Estimates, from a fitted model

# ML-estimated bulk modulus [GPa]; ML-estimated formation energy [eV/atom]; ML-estimated Young modulus [GPa]; ML-estimated Debye temperature [kelvins]; ML-estimated linear thermal expansivity [ppm/°C]
Cd₂Cr₄Hf₆S₂₉Y₆ | 78 -1.7 86 292 9
Ce₉Sn₁₇Ti₆ | 75 -0.70 102 238 14
BaN₇Si₄Yb | 177 -1.5 284 628 5.2
Ba₀.₁Ca₀.₉As₂C₂ | 33.0 0.06 38.5 238 17
Mo₃Ga₂.₉₃Te₄.₀₇ | 42.6 -0.33 64 204 12
Br2O3 | 16.6 -0.04 26.7 188 42
CGaMn₂ | 146 -0.15 200 478 13
GaGe₃NaO₈ | 76 -2.1 93 413 9
Br₂MnO₆ | 21.5 -0.43 39.0 247 34
Fe₅O₁₂V₂ | 133 -1.9 144 499 9
La₀.₇₆₈Cr₀.₁₉₂FeO₃ (Pnma, No. 62) | 161 -2.7 182 475 9
Ho₂.₇₆Pr₀.₂₄Ag₃In₈ | 71 -0.42 87 216 18
BaF₃Na | 55 -3.7 74 352 28
BaF₄K₂ | 37.2 -3.5 44.3 285 28
Ge₁₂LaRu₄ | 131 -0.35 174 362 11
Ba₀.₉Na₀.₁O | 73 -2.8 89 285 17